# Surrogate-model predictions for possibly hypothetical materials

[ML-r²SCAN+rVV10] monoclinic CdSnSBr2 in C2/m, monoclinic: shear-wave speed c_s = 1.6 km/s
[ML-r²SCAN] monoclinic Mg3HfTi2N6 in C2/m, monoclinic: shear-wave speed c_s = 5.2 km/s
[ML-r²SCAN] YbCoIn5 in P4/mmm: shear-wave speed c_s = 2.1 km/s
[ML-r²SCAN] hexagonal LaYIn3Au in P63/mmc, hexagonal: shear-wave speed c_s = 2.1 km/s
[ML-r²SCAN+U] monoclinic Sr3MnIrO7 in C2, monoclinic: shear-wave speed c_s = 3.0 km/s
[ML-r²SCAN] tetragonal MnGa3Au4 in I4/mmm, tetragonal: shear-wave speed c_s = 1.17 km/s
[ML-r²SCAN+U] Ba3NdMg2W8 in Amm2: shear-wave speed c_s = 1.8 km/s
[ML-r²SCAN] tetragonal Y2Hf in I4/mmm, tetragonal: shear-wave speed c_s = 2.0 km/s
[ML-r²SCAN] orthorhombic KNiAl3 in Pnma, orthorhombic: shear-wave speed c_s = 3.3 km/s
[ML-r²SCAN] tetragonal Nd5Ga9Pd6W5 in I4/mmm, tetragonal: shear-wave speed c_s = 2.4 km/s
[ML-r²SCAN] trigonal Ca9In3N2 in P-3m1, trigonal: shear-wave speed c_s = 2.9 km/s
[ML-r²SCAN] orthorhombic CaZr4C5 in Immm, orthorhombic: shear-wave speed c_s = 4.7 km/s
[ML-r²SCAN] rhombohedral TaAg in R-3m, rhombohedral: shear-wave speed c_s = 1.9 km/s
[ML-r²SCAN] AgZn5 in P-62m: shear-wave speed c_s = 2.6 km/s
[ML-r²SCAN] Ca12Tb9ZnAu2 in P-3m1: shear-wave speed c_s = 1.8 km/s
[ML-r²SCAN] trigonal LiHfIn8Bi3Au3 in P31m, trigonal: shear-wave speed c_s = 1.3 km/s
[ML-r²SCAN] hexagonal BaPdSiAu3 in P-6m2, hexagonal: shear-wave speed c_s = 1.4 km/s
[ML-r²SCAN+rVV10] cubic Hg3MgTe4 in P-43m, cubic: shear-wave speed c_s = 1.4 km/s
[ML-r²SCAN] orthorhombic Li2MgCl4 in Pbam, orthorhombic: shear-wave speed c_s = 2.8 km/s
[ML-r²SCAN] orthorhombic La2OTe2 in Ibam, orthorhombic: shear-wave speed c_s = 2.0 km/s
[ML-r²SCAN] tetragonal NbCoNiB2 in I-4m2, tetragonal: shear-wave speed c_s = 4.9 km/s
[ML-r²SCAN] tetragonal Ta10CoSn2Ru7 in P4mm, tetragonal: shear-wave speed c_s = 2.4 km/s
[ML-r²SCAN] cubic EuMgCuH4 in P213, cubic: shear-wave speed c_s = 2.5 km/s
[ML-r²SCAN] Hf4C2S in R-3m: shear-wave speed c_s = 2.9 km/s
[ML-r²SCAN+rVV10] orthorhombic Mo11AsH11O3F2 in Pmma, orthorhombic: shear-wave speed c_s = 2.7 km/s
[ML-r²SCAN] orthorhombic Ca3Pt2In in Immm, orthorhombic: shear-wave speed c_s = 1.8 km/s
[ML-r²SCAN] rhombohedral ClGa3 in R-3m, rhombohedral: shear-wave speed c_s = 2.0 km/s
[ML-r²SCAN] InCuAgSi in F-43m: shear-wave speed c_s = 1.4 km/s
[ML-r²SCAN] Er2PdPb in P21/m: shear-wave speed c_s = 1.7 km/s
[ML-r²SCAN] CaPtAuSb2 in P21/m: shear-wave speed c_s = 1.4 km/s
[ML-r²SCAN+rVV10] YPSe3S in P-1: shear-wave speed c_s = 1.7 km/s
[ML-r²SCAN] orthorhombic Fe2NiAl3 in Pmmm, orthorhombic: shear-wave speed c_s = 3.7 km/s